{"compound": "Mo2B2O9 (100)", "space_group": "C2", "system": "from the bulk band edges", "method": "ML-DFT-HSE06", "ionization potential [eV]": 9.41}
{"compound": "SrTeS3", "space_group": "Pnma", "system": "(111) surface, from the bulk band edges", "method": "ML-DFT-HSE06", "ionization potential [eV]": 5.61}
{"compound": "TiZrS4 (100)", "space_group": "Cmmm", "system": "from the bulk band edges", "method": "ML-DFT-r2SCAN", "ionization potential [eV]": 6.22}
{"compound": "Zn2SO", "space_group": "Pbcm", "system": "(121) surface, from the bulk band edges", "method": "ML-DFT-HSE06", "ionization potential [eV]": 6.72}
{"compound": "CdAlSbSe (01-15)", "space_group": "R3m", "system": "from the bulk band edges", "method": "ML-DFT-HSE06", "ionization potential [eV]": 5.46}
{"compound": "BaAs2O6 (10-1)", "space_group": "P2_1/m", "system": "from the bulk band edges", "method": "ML-DFT-r2SCAN", "ionization potential [eV]": 7.29}
{"compound": "Ca2TlNbO6", "space_group": "P21/c", "system": "(010) surface, from the bulk band edges", "method": "ML-DFT-HSE06", "ionization potential [eV]": 7.42}
{"compound": "Mg(SbF6)2", "space_group": "P21", "system": "(100) surface, from the bulk band edges", "method": "ML-DFT-HSE06", "ionization potential [eV]": 12.06}
{"compound": "Cu2ZnF8 (103)", "space_group": "P4_2/mnm", "system": "from the bulk band edges", "method": "ML-DFT-HSE06", "ionization potential [eV]": 10.85}
{"compound": "Al4Cr2BN9 (101)", "space_group": "Pnma", "system": "from the bulk band edges", "method": "ML-DFT-HSE06", "ionization potential [eV]": 6.28}
{"compound": "InP (10-10)", "space_group": "P6_3mc", "system": "from the bulk band edges", "method": "ML-r²SCAN+rVV10", "ionization potential [eV]": 5.34}
{"compound": "Ba2CeUS6 (011)", "space_group": "P2_1/c", "system": "from the bulk band edges", "method": "ML-DFT-HSE06", "ionization potential [eV]": 4.92}
{"compound": "AgCuF3 (011)", "space_group": "P2_1/c", "system": "from the bulk band edges", "method": "ML-DFT-r2SCAN", "ionization potential [eV]": 6.26}
{"compound": "fluorite-type CoF2 (211)", "system": "from the bulk band edges", "method": "ML-r²SCAN+U", "ionization potential [eV]": 7.60}
{"compound": "CsNbAc2O6", "space_group": "Pmn21", "system": "(110) surface, from the bulk band edges", "method": "ML-DFT-r2SCAN", "ionization potential [eV]": 4.15}
{"compound": "Y2MoO7", "space_group": "P21/c", "system": "(010) surface, from the bulk band edges", "method": "ML-DFT-HSE06", "ionization potential [eV]": 7.87}
{"compound": "RaZr6O13 (211)", "space_group": "P-1", "system": "from the bulk band edges", "method": "ML-DFT-HSE06", "ionization potential [eV]": 7.39}
{"compound": "melilite-type Na2ZnV2O7 (001)", "system": "from the bulk band edges", "method": "ML-DFT-r2SCAN", "ionization potential [eV]": 5.44}
{"compound": "AuSbS2 (01-12)", "space_group": "R-3m", "system": "from the bulk band edges", "method": "ML-r²SCAN+rVV10", "ionization potential [eV]": 5.31}
{"compound": "CeOF2", "space_group": "P4/mmm", "system": "(221) surface, from the bulk band edges", "method": "ML-r²SCAN+rVV10", "ionization potential [eV]": 7.63}
{"compound": "HgAl2SiO6", "space_group": "C2", "system": "(221) surface, from the bulk band edges", "method": "ML-DFT-HSE06", "ionization potential [eV]": 8.42}
{"compound": "Y2FeIr2O9 (001)", "space_group": "P4/n", "system": "from the bulk band edges", "method": "ML-DFT-HSE06", "ionization potential [eV]": 5.59}
{"compound": "BaAl2SiN4", "space_group": "I-42m", "system": "(101) surface, from the bulk band edges", "method": "ML-DFT-r2SCAN", "ionization potential [eV]": 2.70}
{"compound": "TaBi3Sb2O12", "space_group": "I41/a", "system": "(101) surface, from the bulk band edges", "method": "ML-DFT-HSE06", "ionization potential [eV]": 6.92}
{"compound": "Mg3MoO2(BO3)2 (100)", "space_group": "C2/m", "system": "from the bulk band edges", "method": "ML-DFT-HSE06", "ionization potential [eV]": 5.92}
{"compound": "Sr2Cu3O4Cl2", "space_group": "I4/mmm", "system": "(103) surface, from the bulk band edges", "method": "ML-DFT-r2SCAN", "ionization potential [eV]": 4.28}
{"compound": "NaMg2IO6 (110)", "space_group": "Pnnm", "system": "from the bulk band edges", "method": "ML-DFT-HSE06", "ionization potential [eV]": 7.44}
{"compound": "Au3ScO6 (010)", "space_group": "Cmc2_1", "system": "from the bulk band edges", "method": "ML-DFT-HSE06", "ionization potential [eV]": 7.95}
{"compound": "K4MoO4 (001)", "space_group": "P-42_1c", "system": "from the bulk band edges", "method": "ML-r²SCAN+rVV10", "ionization potential [eV]": 1.90}
{"compound": "Ra2Hf3O8", "space_group": "P21", "system": "(101) surface, from the bulk band edges", "method": "ML-DFT-HSE06", "ionization potential [eV]": 5.90}
{"compound": "MnCr(PO4)2 (100)", "space_group": "Pmn2_1", "system": "from the bulk band edges", "method": "ML-DFT-HSE06", "ionization potential [eV]": 9.07}
{"compound": "Cu2Al2Se3S (301)", "space_group": "C2", "system": "from the bulk band edges", "method": "ML-r²SCAN+rVV10", "ionization potential [eV]": 5.41}